Machine-learning estimates, not calculations

When a F atom occupying an O site paired with a Mg_Si substitution in Si2N2O (space group Cmc21) is calculated with ML-HSE06, the neutral complex dissociation energy is 5.51 eV.